Estimates for ideal, clean interfaces

According to estimated r2SCAN+rVV10, the FePd(101) [P4/mmm]/MgTe(10-10) [P6_3mc] interface (remark: this method failed a lab check: work of separation) has a work of separation of 1.17 J/m².
According to estimated r2SCAN+rVV10, the Ru(10-10) [P6_3/mmc]/HoTl(110) [Pm-3m] interface has a work of separation of 3.72 J/m².
According to estimated r2SCAN+rVV10, the Zr3Al3C5(0001) [P6_3/mmc]/Fe3O4(110) [Fd-3m] interface has a work of separation of 2.55 J/m².
At the estimated r2SCAN+rVV10 level, Pnnm FeP2(101) on Fm-3m LiF(100) shows a work of separation of 0.36 J/m².
According to estimated r2SCAN+rVV10, P63/mmc Re(0001) on Pm-3m Ni3Si(100) has a work of separation of 5.68 J/m².
At the estimated r2SCAN+rVV10 level, the Ru5Si3(110) [Pbam]/HgCdTe2(100) [P-4m2] [zincblende (110)] interface (remark: this method failed a lab check: work of separation) shows a work of separation of 1.98 J/m².
At the estimated r2SCAN+rVV10 level, the Ni3Sn4(100) [C2/m]/PdCu3(100) [Pm-3m] interface shows a work of separation of 2.86 J/m².
According to estimated r2SCAN+rVV10, Pt(111) on Al-ended V2AlC(0001) (211 MAX structure) (remark: this method has passed no lab check, and failed one on pairs that react) has a work of separation of 5.12 J/m².
At the estimated r2SCAN+rVV10 level, the ScSi(111) [Cmcm]/Sc3InN(100) [Pm-3m] interface shows a work of separation of 2.34 J/m².
At the estimated r2SCAN+rVV10 level, R-3m KErTe2(10-11) on P21/c HfO2(10-1) shows a work of separation of 0.88 J/m².
At the estimated r2SCAN+rVV10 level, the SrTiN2(001) [P4/nmm]/InGaAs2(001) [P-4m2] [zincblende (100)] interface shows a work of separation of 1 J/m².
At the estimated r2SCAN+rVV10 level, K(110) on TaN-ended TaN(0001) (ε-TaN structure) (remark: this method has passed no lab check, and failed one on pairs that react) shows a work of separation of 1.57 J/m².